Estimates, from a fitted model

For each compound: ML-estimated transverse sound velocity v_T [km/s]; ML-estimated Debye temperature [K]; ML-estimated highest optical phonon frequency [cm⁻¹]
Ca3GeI2, 2.22, 231, 214
Pt$_{0.92}$Mn$_{0.08}$As, 1.83, 219, 264
Er$_{0.01}$Cd$_{2.99}$Sb$_2$ (P$\bar{3}$m1), 1.34, 145, 150
HfRhSb, 2.46, 297, 203
ordered Mg$_{0.5}$Hg$_{0.5}$InAgTe$_3$, 1.49, 153, 260